Values estimated by a neural network for known or invented materials (not calculations).

With ML-r2SCAN meta-GGA, we obtain for a (110)-oriented surface of IrPdO4 (I4_1md) an E_surf of 1.45 J/m2.
With ML-r2SCAN meta-GGA, we obtain for a (11-1)-oriented surface of Mg2SmRa2H11 (Pm) (from the bulk band edges) (remark: 4f levels left out) an ionization potential of 4.81 eV.
Calculations on O on P's site in IrP3 (Im-3) with ML-HSE06 hybrid DFT (remark: further charges may be stable) yield a (+/0) level relative to the valence band maximum of 0.01 eV.
With ML-HSE06 hybrid DFT, we obtain for Hg4CdMgTe4S2 (C2/m) an estimated band gap of 0.67 eV.